Source of all values: a machine-learned model estimating the named method's output, not calculations or measurements. Some random noise has been added.

The entry for an overlayer of Cr(110) on antifluorite-type Na2O(111) with P at an areal density of 2.9 nm^-2 at the buried interface (remark: not checked against measurements) records the surrogate r2SCAN interfacial work of separation as 0.7 J/m².
Applied to an extra N atom between lattice sites at an interface site in the amorphous Zr0.9Al0.1O1.95/Si(001) stack (remark: an idealized interface; a learned potential made the glass), surrogate r2SCAN gives the energy of segregation (dopant at the optimal interface site minus dopant in the semiconductor) as about -0.8 eV.
Property: binding energy; system: Y occupying one Ge site in the first coordination shell of one Zr atom in an interstitial position in Ge (remark: all defects neutral); surrogate HSE06 value: 1.8 eV.
The surrogate r2SCAN result for the dopant segregation energy of the Zn_i defect at the interface that SiGe(001) forms with Hf2Si (remark: an idealized interface) is -2.51 eV.
The work of separation (relaxed separated slabs minus the joined interface, per unit area, with the impurity on its preferred side) obtained with surrogate r2SCAN+rVV10 for the Zn(0001)/SiO2(100) (rutile structure) interface with F at 7.2 atoms per nm² (remark: this method failed a lab check: a work of adhesion's change between two substrates) is about 0.80 J/m².
Property: defect-pair binding energy; system: the nearest-neighbour pair of the F_S substitutional defect and As on the W sublattice in WS2 (P63/mmc) (remark: all defects neutral); surrogate HSE06 value: 1.7 eV.
The predicted separation energy per unit area (after relaxation, impurity kept on the side that minimizes the energy) for Zn(0001) bonded to Ti-ended Mn5Si3-type Ti5Si3(10-11) with C at 5.7 atoms per nm² in between (remark: not checked against measurements), using surrogate r2SCAN, is 1.7 J/m².
The table lists the surrogate r2SCAN interface segregation energy (lowest-energy interface site minus semiconductor bulk site) for the N interstitial at the interface that Si(001) forms with Sr (fcc) (remark: an idealized interface) as about -2.44 eV.
Checked the surrogate r2SCAN+rVV10 interfacial work of separation (both surfaces relaxed, impurity retained by the one that binds it more strongly) for an overlayer of Ir(111) on B-type pentoxide-type Ta2O5(110) with 10.9 atoms of O per square nanometre at the buried interface (remark: this method failed a lab check: a work of adhesion's change between two substrates) and got about 0.4 J/m².
Surrogate r2SCAN puts the minimum segregation energy (interface minus semiconductor interior, at the most favourable site) for PdH (relaxed from COD 1539199) on Si(111) with substitutional In on the Si site at the interface (remark: an idealized interface) at about -1.6 eV.
